Within ML-r2SCAN+D3, germanium-arsenic-tellurium glass (30 at.% Ge, 57 at.% As and 13 at.% Te) (remark: a learned potential made the glass) is found to have a predicted gap without tail states of 1.2 eV. Sr3(PO4)2 [C2/c] was studied in ML-hybrid DFT (HSE06), where its predicted band gap equals 7.0 eV. Within ML-DFT (r2SCAN), Mn3Zn (2 2 1) [No. 221] is found to have a surface energy of 1.7 J/m2. the a-Y0.8Ga0.2O1.5/ML MoS2 insulator-semiconductor interface was studied in ML-r2SCAN with hybrid band edges (remark: a learned potential made the glass; this method failed a lab check), where its electron barrier equals 3.1 eV. Within ML-r2SCAN+rVV10, Pm-3m YPd3(110) on R-3m Al4C3(0001), fit 2 (remark: this method failed a lab check) is found to have a work of separation of 1.9 J/m². In2RbSe4Tl [No. 97] was studied in ML-r2SCAN+rVV10, where its hole mass equals 0.9 m_e. Within ML-r2SCAN+rVV10, rhombohedral Ga2O3(0001) deposited on MnTe(0001) (remark: this method failed a lab check) is found to have a work of separation of 0.4 J/m². Within ML-r2SCAN+rVV10, amorphous Si64La19Zr17 oxide (remark: a learned potential made the glass) is found to have a density of 3.7 g/cm³. LaMg4Zn2 (1 0 0) [No. 136] was studied in ML-DFT (r2SCAN), where its work function equals 3.3 eV. the Bi2GeTe4(0001)/Zn2SnO4(011) [spinel (111)] heterojunction was studied in ML-r2SCAN+rVV10 with HSE06 band edges, where its valence offset (film less substrate) equals 1.3 eV. Within ML-DFT (r2SCAN), Na2U3O7(PO4)2 [I41/amd] (remark: without LO-TO splitting) is found to have a highest zone-center phonon of 1126 cm-1. Within ML-DFT (r2SCAN), the crystalline WZrC2/a-Al2O3 interface (remark: a learned potential made the glass) is found to have a unrelaxed work of separation of 1.4 J/m². Within ML-r2SCAN+rVV10, (Ti0.87Hf0.13)O2 glass (remark: a learned potential made the glass) is found to have a density of 4.7 g/cm³. Ca3I3PbPtSb [No. 187] was studied in ML-r2SCAN+rVV10, where its plasma frequency equals 1.2 eV. Within ML-r2SCAN with HSE06 band edges, a Ni_In center in AsCuIn2Te2 [No. 9] (at the allowed chemical potentials that minimize its formation energy) (remark: further charges may be stable) is found to have a formation energy with Fermi level in mid gap of 1.2 eV. niobium in gold at 800 K was studied in ML-DFT (r2SCAN), where its free energy of segregation to grain boundaries equals -0.2 eV. A dilute Pd impurity in Mg [No. 139] was studied in ML-DFT (r2SCAN), where its heat of solution from its element equals -1.3 eV. Within ML-HSE06 with spin–orbit coupling, Ga0.5625In0.4375As/GaAs, (110) orientation, at the in-plane lattice constant of GaAs (remark: this method failed a lab check) is found to have a hole barrier from the first layer into the second of 0.2 eV. Within ML-DFT (r2SCAN), Al9As6Na2O42Pa3Sb2 (11-20) [No. 160] is found to have a surface energy of 1.3 J/m2. Within ML-r2SCAN+rVV10, a v_Hg^0 center in CuHg3Rb [No. 12] (under mercury-rich conditions) is found to have a formation energy of 0.4 eV. Si31.1Ta2.9Mg1.8O50.8N13.5 glass was studied in ML-DFT (r2SCAN) (remark: a learned potential made the glass), where its predicted gap with tail states equals 2.9 eV. Within ML-r2SCAN+U, GeNi3O5 [No. 4] is found to have a shear modulus of 84 GPa. Within ML-r2SCAN, from the Fermi surface, Ti4Rh3Al [Pmmm] is found to have a mean plasma frequency of 3.7 eV. the RhNiZr4 bilayer was studied in ML-r2SCAN+rVV10 (remark: this method failed a lab check), where its work of separation equals 0.39 J/m². CaCl4Mn [No. 13] was studied in ML-r2SCAN+U+rVV10, where its hole mass equals 6 m_e. BaGe6 (10-14) [No. 166] was studied in ML-r2SCAN+rVV10, where its work function equals 3.9 eV. In/Al-doped HfO2 glass (12 cation % In and 6 cation % Al) was studied in ML-r2SCAN+rVV10 (remark: a learned potential made the glass), where its Young's modulus equals 146 GPa. Within ML-DFT (r2SCAN), B4MgSi2Ti4 [No. 65] is found to have a formation energy of -0.8 eV/atom. Within an ML model of a dielectric-dependent hybrid with spin–orbit coupling, β-Al1.25In0.25Ga0.5O3/β-Ga1.75Al0.25O3, (010) orientation, at the in-plane lattice constant of β-In0.25Ga1.75O3 (remark: this method failed a lab check) is found to have an electron barrier from the first layer into the second of -0.5 eV. Bi7Li6Te14 [No. 148] was studied in ML-r2SCAN+rVV10, where its shear modulus equals 16 GPa. Within an ML model of the study of adsorption in HSE06+D4 (starting from r2SCAN+rVV10's structures), AlCdNaTe3 (0 1 1) [No. 20] is found to have an adsorption energy of S by HSE06+D4 of -0.1 eV. (Ga0.42Al0.32In0.26)2O3 glass was studied in ML-r2SCAN+rVV10 (remark: a learned potential made the glass), where its formation energy equals -2.3 eV/atom.